Learned estimates of DFT results for known or invented materials (not calculations):

Within ML-r²SCAN, orthorhombic GdAlPbO5 (Amm2, orthorhombic) is found to have a cohesive energy with spin-orbit coupling of 5.53 eV/atom.
Ga12Cu3Ag9Au16 (P4mm) was studied in ML-r²SCAN, where its least unscreened plasma energy over polarisations equals 5.75 eV.
trigonal BiGeAsO6 (P312, trigonal) was studied in ML-r²SCAN, where its highest longitudinal phonon frequency at gamma equals 740 cm-1.
Within ML-r²SCAN, tetragonal La4ScGa5 (P4/mmm, tetragonal) is found to have an absorption of a small sphere in water (700 to 1350 nm) of 3.58 μm²/μm³.